{"compound": "MnCoCuNiF10", "space_group": "No. 15", "method": "ML-r2SCAN+U", "average electron effective mass [m_0]": 5.5}
{"compound": "calcium digermanide", "space_group": "No. 164", "method": "ML-r²SCAN", "plasma frequency ω_p [eV]": 1.66}
{"compound": "Ti6PtAu", "space_group": "No. 200", "method": "ML-r²SCAN", "plasma frequency ω_p [eV]": 2.68}
{"compound": "LiScHfS4", "space_group": "No. 3", "method": "ML-r²SCAN", "remark": "without LO-TO splitting", "maximum zone-center phonon frequency (no LO-TO splitting) [cm^-1]": 377}
{"compound": "ZnTi4N2", "space_group": "Cmcm", "system": "(041) surface", "method": "ML-r²SCAN", "surface energy per unit area [J/m²]": 2.17}
{"compound": "amorphous Sn–Ge–Te–Se (53 at.% Sn, 24 at.% Ge, 21 at.% Te and 2 at.% Se)", "method": "ML-r2SCAN+rVV10", "remark": "a learned potential made the glass", "ρ [g/cm3]": 5.83}
{"compound": "Mn4As2S", "space_group": "No. 137", "system": "(001) slab", "method": "ML-r2SCAN+rVV10", "E_vac − E_VBM [eV]": 4.95}
{"compound": "β-In0.5Sc1.5O3/β-Ga1.75In0.25O3 interface, pseudomorphic on β-Ga2O3(010)", "method": "an ML model of a dielectric-dependent hybrid + SOC", "remark": "this method failed a lab check", "conduction band lineup (β-In0.25Ga1.75O3 measured from β-Sc1.5In0.5O3) [eV]": -1.53}
{"compound": "copper", "space_group": "No. 225", "system": "Ga at infinite dilution", "method": "ML-r²SCAN", "dissolution energy from the elemental solute [eV]": -0.45}
{"compound": "Ni4O(PO4)2", "space_group": "No. 2", "method": "ML-r2SCAN+U", "average electron effective mass [m_0]": 17.3}
{"compound": "ordered GeIn0.5Ga0.5S2", "space_group": "No. 82", "system": "substitutional zinc on the indium site (Zn_In)", "method": "ML-DD-RSH-CAM", "remark": "further charges may be stable", "E(0/-) - E_VBM [eV]": 0.43}
{"compound": "film of Bi2Te3 (0001) on TeO3 (01-12)", "method": "ML-r2SCAN+rVV10 with HSE06 band edges", "valence band lineup (Bi2Te3 measured from TeO3) [eV]": 2.74}
{"compound": "Zr8Sc16Ge3", "space_group": "No. 13", "method": "ML-r²SCAN", "electrical resistivity at 300 K [μΩ·cm]": 236}
{"compound": "Y3PtAg2", "space_group": "P4/mmm", "method": "ML-r²SCAN", "predicted E_g [eV]": 0.00}
{"compound": "Sc2NCl3", "space_group": "Ibam", "system": "(010) surface, from the bulk band edges", "method": "ML-r²SCAN", "E_vac − E_VBM [eV]": 7.25}
{"compound": "Mg2Ta2Fe3Co", "space_group": "No. 175", "method": "ML-r²SCAN", "plasma frequency ω_p [eV]": 2.11}
{"compound": "P42/nmc ZrO2(001) on F-43m AgI(100), fit 2", "method": "ML-r2SCAN+rVV10 with HSE06 band edges", "valence band lineup (ZrO2 measured from AgI) [eV]": -3.02}
{"compound": "Cu4O", "space_group": "No. 114", "method": "ML-r²SCAN", "electrical resistivity at 300 K [μΩ·cm]": 42.3}
{"compound": "film of GaAs (110) on CsF (100)", "method": "ML-r2SCAN+rVV10 with HSE06 band edges", "valence band lineup (GaAs measured from CsF) [eV]": 1.89}
{"compound": "Ti5Mn6Mg", "space_group": "No. 41", "method": "ML-r²SCAN", "plasma frequency ω_p [eV]": 2.75}
{"compound": "Mg4Hf7P12", "space_group": "No. 5", "method": "ML-HSE06", "predicted E_g [eV]": 0.00}
{"compound": "Ra6Sr4V6O25", "space_group": "No. 143", "system": "(10-11) slab", "method": "ML-r²SCAN", "surface energy per unit area [J/m²]": 0.59}
{"compound": "amorphous Si-La-O-N (cation ratio Si:La = 52:48, N/(N+O) = 0.4)", "method": "ML-r²SCAN", "remark": "a learned potential made the glass", "predicted bandgap with tail states [eV]": 3.07}
{"compound": "CaFeZrNbO7", "space_group": "No. 15", "system": "T = 300 K", "method": "ML-r2SCAN+U", "k_L (no isotope scattering) [W/m-K]": 2.81}